Approximate values: calculated results with some random noise added.

For a system consisting of P hopping between interstitial positions in orthorhombic yttrium trifluoride (5+ charge state) (remark: 1 of the search's elastic bands or relaxations gave no result, which could hide a lower path), the approximate r²SCAN upper bound on the migration barrier (in all three dimensions) is 2.8 eV.
Checked the approximate r²SCAN upper bound on the migration barrier (within the (0 0 1) plane) for F hopping between interstitial positions in θ-aluminum oxide (1- charge state) and got 2.03 eV.
In approximate r²SCAN, the upper bound on the migration barrier (in all three dimensions) associated with Cl hopping between interstitial positions in zircon-type hafnium orthosilicate (1+ charge state) (remark: The lowest form's or the saddle's largest moves, in the smaller cell and then in HSE06, add up to over 0.8 Å, so HSE06's value is less sure) is about 0.31 eV.
For Ge hopping between interstitial positions in monoclinic zirconium dioxide (4+ charge state), approximate r²SCAN gives the upper bound on the migration barrier (in all three dimensions) as about 3.0 eV.
System: Cl hopping between interstitial positions in β-gallium(III) oxide (1+ charge state); functional: approximate r²SCAN; upper bound on the migration barrier (in all three dimensions): 2.3 eV.
In the case of H hopping between interstitial positions in rutile titania (1+ charge state) (remark: The test that the top is a first-order saddle didn't settle), the upper bound on the migration barrier (in all three dimensions) from approximate r²SCAN is about 0.87 eV.
The approximate r²SCAN value of the upper bound on the migration barrier (in all three dimensions) for V(O)-mediated F(O) diffusion in polar orthorhombic hafnia (3+ charge state) (remark: The guest and the vacancy have formal charges of one sign, so they may repel, and be kept together only by the definition) is about 1.4 eV.
For a system consisting of Ni hopping between interstitial positions in rhombohedral yttrium oxyfluoride (2+ charge state, unpaired electrons: 2) (remark: In r2SCAN the search met a form with two or more host atoms on other elements' sites, 2.5 eV under the path's top), the approximate r²SCAN upper bound on the migration barrier (in all three dimensions) is 2.8 eV.
We report the approximate r²SCAN upper bound on the migration barrier (in all three dimensions) for V(Ta)-mediated Al(Ta) diffusion in WC-type tantalum mononitride (remark: 2 of the search's elastic bands or relaxations gave no result, which could hide a lower path) as 4.42 eV.
In this work, the upper bound on the migration barrier (in all three dimensions) for Na hopping between interstitial positions in tetragonal stannous oxide (1+ charge state) at the approximate r²SCAN level is about 1.11 eV.
With approximate r²SCAN, the upper bound on the migration barrier (in all three dimensions) for Al hopping between interstitial positions in ordered zincblende As2GaIn (3+ charge state) is about 1.45 eV.
